Estimates for ideal, clean interfaces

{"formula": "Ta4N5(100) [I4/m]/Ba2Nb5O9(001) [P4/mmm] interface", "xc": "ML-r²SCAN+rVV10", "work of separation [J/m²]": 1.9}
{"formula": "CuZn(110) coating on N-ended ε-TaN-type TaN(11−21)", "xc": "ML-r²SCAN+rVV10", "remark": "this method has passed no lab check, and failed one on pairs that react", "work of separation [J/m²]": 2.1}
{"formula": "P-3m1 Nd2O3(01-11) on F-43m ZnS(111)A", "xc": "ML-r²SCAN+rVV10", "work of separation [J/m²]": 1.1}
{"formula": "WN(0001) [P-6m2]/K3P(10-10) [P6_3/mmc] interface", "xc": "ML-r²SCAN+rVV10", "remark": "this method failed a lab check: work of separation", "work of separation [J/m²]": 1.7}
{"formula": "Cu3Al(100) [Pmmn]/HfRu(111) [Pm-3m] interface", "xc": "ML-r²SCAN+rVV10", "work of separation [J/m²]": 3.7}
{"formula": "Sr2PdO3(001) [Immm]/Pr2O3(0001) [P-3m1] interface", "xc": "ML-r²SCAN+rVV10", "work of separation [J/m²]": 1.2}
{"formula": "Immm Na2PtO2(011) on I-4 InPS4(100)", "xc": "ML-r²SCAN+rVV10", "work of separation [J/m²]": 0.4}
{"formula": "SrZnO2(101) [Pnma]/CaWO4(101) [I4_1/a] interface", "xc": "ML-r²SCAN+rVV10", "work of separation [J/m²]": 0.9}
{"formula": "Cmcm SrSn(111) on I4/mmm In(101)", "xc": "ML-r²SCAN+rVV10", "work of separation [J/m²]": 1.1}
{"formula": "Ti8C5(01-12) [R-3m]/Ga2O3(100) [C2/m] interface", "xc": "ML-r²SCAN+rVV10", "remark": "this method failed a lab check: work of separation", "work of separation [J/m²]": 2.5}
{"formula": "Co(0001) coating on OsO2(101)", "xc": "ML-r²SCAN+rVV10", "remark": "this method has passed no lab check, and failed one on pairs that react", "work of separation [J/m²]": 3}
{"formula": "RuAl(110) [Pm-3m]/Ba2SnO4(001) [I4/mmm] interface", "xc": "ML-r²SCAN+rVV10", "remark": "this method failed a lab check: work of separation", "work of separation [J/m²]": 0.7}